Approximate values from a learned model for materials that may not exist (not calculations):

formula & symmetry & system & theory & ionisation energy [eV] \\
\hline
K2LaSb4O12Cl & R-3 & (10-11) slab, from the bulk band edges & ML-r2SCAN+rVV10 & 7.12 \\
C11H14N4O5 & P-1 & (110) slab, from the bulk band edges & ML-HSE06 & 6.29 \\
Ca15Bi32MgO64 & C2/m & (10-1) slab, from the bulk band edges & ML-r2SCAN & 4.74 \\
SrAl4O7 & C2/c & (110) slab, from the bulk band edges & ML-r2SCAN & 5.86 \\
ordered K1.5Na0.5MgSiO4 & Pca2_1 & (012) slab, from the bulk band edges & ML-HSE06 & 5.72 \\
BaGeO3 & P21/c & (021) surface, from the bulk band edges & ML-r2SCAN & 5.84 \\
Be2(NH3)B4N4F4 & R3 & (10-14) slab, from the bulk band edges & ML-HSE06 & 7.87 \\
BaTiSeF4 & Pbcm & (010) slab, from the bulk band edges & ML-r2SCAN & 5.44 \\
Ca3Mg2Cu2P4 & P-3m1 & (0001) slab, from the bulk band edges & ML-r2SCAN & 2.47 \\
Bi2GeTe4 & R-3m & (0001) slab, from the bulk band edges & ML-HSE06 & 5.10 \\
6H-perovskite Ba3YRu2O9 & - & (11-28) slab, from the bulk band edges & ML-r2SCAN & 3.47 \\
Na4SnPbO4 & C2/m & (30-1) slab, from the bulk band edges & ML-HSE06 & 3.70 \\
FrBiO2 & C2/c & (11-1) surface, from the bulk band edges & ML-r2SCAN & 3.97 \\
MgNbO3F & C2/m & (20-1) slab, from the bulk band edges & ML-r2SCAN & 7.49 \\
PbGa2(AsO4)2(OH)2 & C2/m & (001) slab, from the bulk band edges & ML-r2SCAN+U & 7.17 \\
Ca2Mo3O8 & P63mc & (10-10) surface, from the bulk band edges & ML-r2SCAN+U & 5.22 \\
BaSb2O6 & P-31m & (0001) surface, from the bulk band edges & ML-HSE06 & 5.58 \\
Ca2InNb3O10 & P2_1/m & (10-4) slab, from the bulk band edges & ML-HSE06 & 5.59 \\
La4FeOS6 & Cm & (010) surface, from the bulk band edges & ML-r2SCAN+U & 4.67 \\
Zr2Ge4MoBr6O5 & P-1 & (011) slab, from the bulk band edges & ML-r2SCAN & 5.53 \\
Co2SO4 & Fddd & (011) slab, from the bulk band edges & ML-HSE06 & 7.10 \\
HfIrSb & F-43m & (110) slab, from the bulk band edges & ML-HSE06 & 4.39 \\
GdOF & R-3m & (0001) slab, from the bulk band edges & ML-r2SCAN & 6.62 \\
SrNbVO6 & P2_12_12 & (010) slab, from the bulk band edges & ML-r2SCAN & 7.58 \\
Ag2BeSiTe4 & I-4 & (110) slab, from the bulk band edges & ML-r2SCAN & 5.43 \\
Sn3SiO5 & I-4 & (100) surface, from the bulk band edges & ML-r2SCAN & 5.28 \\
KLuGe2O6 & C2/c & (100) slab, from the bulk band edges & ML-r2SCAN & 6.20 \\
Mg2BN2F & P2_1/c & (001) slab, from the bulk band edges & ML-HSE06 & 6.10 \\
ordered CaHf0.5Ti0.5O3 & Cm & (010) slab, from the bulk band edges & ML-r2SCAN & 6.55 \\
Ba2Te3 & P-1 & (023) slab, from the bulk band edges & ML-r2SCAN & 4.48 \\
BaGe2O5 & R-3m & (10-17) slab, from the bulk band edges & ML-HSE06 & 7.54 \\
InPO4 & Cmcm & (112) slab, from the bulk band edges & ML-r2SCAN & 8.36 \\